# ML estimates for known or invented materials

Crystal	Symmetry	Theory	Mean electron mass [m_e]
Sr3La8HgSe16	No. 107	ML-r2SCAN+rVV10	0.4